# Learned estimates of DFT results for known or invented materials (not calculations)

formula & space group & theory & shear modulus μ [GPa] \\
\hline
InEr3S6 & #58 & ML-r2SCAN & 44 \\
AuLi4Mg4Sb3 & #215 & ML-r2SCAN+rVV10 & 32 \\
YMg2LiO4 & #121 & ML-r2SCAN & 53 \\
HgMgAs4 & #22 & ML-r2SCAN+rVV10 & 19 \\